Approximate values from a learned model.

* MgSi3S2 (R-3m): ML-r2SCAN cohesive energy 4.3 eV per atom
* Zn3Ga3Co2Pt3 (#158): ML-r2SCAN cohesive energy 3.9 eV per atom
* Mg3Fe4Ir2 (#70): ML-r2SCAN cohesive energy 4.3 eV per atom
* Re3PTb6 (#139): ML-r2SCAN+rVV10 cohesive energy 5.9 eV per atom
* Mo5Se2 (#47): ML-r2SCAN cohesive energy 4.9 eV per atom
* RbNbB2O6 (#31): ML-r2SCAN cohesive energy 6.3 eV per atom
* Fe3RhSi2 (P-3m1): ML-r2SCAN cohesive energy 5.1 eV per atom
* BiInS3 (Fm-3): ML-r2SCAN+rVV10 cohesive energy 3.4 eV per atom
* LaGaV2O8 (#164): ML-r2SCAN cohesive energy 6.0 eV per atom
* Ca2Ir2ZnGa3 (Cm): ML-r2SCAN cohesive energy 4.1 eV per atom
* Rh2YSn (R-3m): ML-r2SCAN cohesive energy 5.4 eV per atom
* Ta7Rh6 (#166): ML-r2SCAN cohesive energy 7.2 eV per atom
* CaNi3CuB (#191): ML-r2SCAN cohesive energy 4.6 eV per atom
* Ca2Ag2US6 (#12): ML-r2SCAN+rVV10 cohesive energy 4.6 eV per atom
* Cs5Rb3Ca7H22 (#225): ML-r2SCAN cohesive energy 2.4 eV per atom
* Hf6AlBi2 (#189): ML-r2SCAN cohesive energy 5.4 eV per atom